Compound  Space group  Case  Theory  Result
GeGa2  P4/mmm, No. 123  (101) slab  ML-DFT (r2SCAN)  work function Φ 4.33 eV
K2Na2Y10H4O19  C2/c  -  ML-DFT (r2SCAN)  m_e* 0.97 m0